Estimated by a model fitted to DFT

{"formula": "germanium", "case": "single Ru atom replacing Ge and the Sb_Ge substitutional defect on neighbouring sites", "xc": "estimated HSE06", "charge-conserving binding energy for Ru_Ge(+1) + Sb_Ge(+1) → Ru_Ge–Sb_Ge(+2) [eV]": -0.09}
{"formula": "tetragonal GeO2", "case": "Ge_O substitution paired with Te substituting for O", "xc": "ML-predicted HSE06", "remark": "shallow levels aren't counted", "transition level below conduction band (+2/+1) [eV]": 1.54}
{"formula": "m-HfO2", "case": "vacant O site beside Se replacing an O atom", "xc": "ML-estimated HSE06", "charge-conserving binding energy for Se_O(0) + v_O(+2) → Se_O–v_O(+2) [eV]": 1.34}
{"formula": "In2O3", "case": "W_int carrying total charge +2, bixbyite", "xc": "ML-HSE06", "energy barrier for diffusion (excluding formation) [eV]": 1.92}